monoclinic S3RaP2 in C2/m, no. 12 was studied in ML-r2SCAN, where its effective mass of holes equals 1.53 m_e.

RbPuMo2O8 in I-4 was studied in ML-r2SCAN, where its effective mass of holes equals 36 m_e.

KAgSn2F10 in Cm was studied in ML-r2SCAN, where its effective mass of holes equals 20.6 m_e.

Within ML-r2SCAN+rVV10, monoclinic BiMgCa2As in P21/m, no. 11 is found to have an effective mass of holes of 0.35 m_e.

rhombohedral Cr2BaK2O8 in R-3m, no. 166 was studied in ML-r2SCAN, where its effective mass of holes equals 4.2 m_e.

Within ML-r2SCAN+rVV10, tetragonal PdCs2Se16 in P-4b2, no. 117 is found to have an effective mass of holes of 2.65 m_e.

orthorhombic KH2F3 in Pnma, no. 62 was studied in ML-r2SCAN, where its effective mass of holes equals 15.9 m_e.

orthorhombic FeSe6I3 in P212121, no. 19 was studied in ML-r2SCAN+rVV10, where its effective mass of holes equals 4.1 m_e.

Within ML-r2SCAN, tetragonal LiLuB4H16 in I41/a, no. 88 is found to have an effective mass of holes of 5.0 m_e.

triclinic B23H40N2O5 in P1, no. 1 was studied in ML-r2SCAN+rVV10, where its effective mass of holes equals 22.9 m_e.

CaLaAgTe2Se in Cmcm was studied in ML-r2SCAN+rVV10, where its effective mass of holes equals 0.74 m_e.

Within ML-r2SCAN, orthorhombic Mg5B3O9F in Pnma, no. 62 is found to have an effective mass of holes of 6.5 m_e.

tetragonal Sr5Ba10Te12S3 in P4mm, no. 99 was studied in ML-r2SCAN+rVV10, where its effective mass of holes equals 0.83 m_e.

BaSi2O4(OH)2·2H2O in P21/c was studied in ML-r2SCAN, where its effective mass of holes equals 14.9 m_e.

Sn15SiO32 in Fmmm was studied in ML-r2SCAN, where its effective mass of holes equals 2.09 m_e.

trigonal C6H15SAs in P31c, no. 159 was studied in ML-r2SCAN+rVV10, where its effective mass of holes equals 9.9 m_e.